Estimates, from a fitted model

Columns: ML-estimated bulk modulus [GPa]; ML-estimated average volume per atom [Å³]; ML-estimated heat of formation [eV/atom]; ML-estimated melting point [K]; ML-estimated thermal conductivity λ [W/(m K)]
Nd₀.₁₆₆Gd₀.₆₆₄Yb₀.₁Er₀.₀₂Sc₀.₀₅VO₄: 120, 13.88, -3.13, 1898, 4.99
yttrium sulfide (Y₄S₃) [R3̄m]: 80, 22.9, -1.96, 2083, 13.6
LiZnF3: 79, 10.26, -2.86, 1024, 3.65
europium zinc hydride (Eu₂Zn₃H₁₀): 36, 11.14, -0.32, 711, 3.08
GdFeAsSe: 68, 20.5, -1.14, 1626, 2.48
Pt₂PSn: 150, 17.16, -0.54, 1191, 14.9
Ca₀.₂Ba₀.₈Cu₃Ti₄O₁₂: 190, 10.47, -2.61, 1763, 2.98
CaRhP: 110, 18.36, -1.09, 1674, 11.2
Cr₂GeN: 170, 11.40, -0.40, 1560, 15.1
sodium samarium oxide (NaSmO₂): 90, 14.69, -3.03, 2156, 4.15
S₅PdSb₃: 32, 22.9, -0.34, 839, 1.62